According to ML-HSE06, Ba4Sb2O (P21/m) has a predicted electronic band gap of 1.23 eV. At the ML-r²SCAN+rVV10 level, C3H19NNa2O12Y2 (P-1, No. 2) shows a shear modulus of elasticity of 13.3 GPa. According to ML-HSE06, CsCaIBr2 (P2_1/m, No. 11) has a predicted electronic band gap of 5.23 eV. At the ML-r²SCAN+rVV10 level, cubic SiC2N4(110)/orthorhombic ZrGeTe4(010) (remark: this method failed a lab check) shows a work of interfacial separation of 0.13 J/m^2.